YMn2Te4 (C2/m); ML-r2SCAN+rVV10; Fermi-level density of states g(E_F) in the presence of SOC: 0.335 per eV per atom
B1 KF; ML-r2SCAN; electronic polarizability volume: 2.49 Å³ per formula unit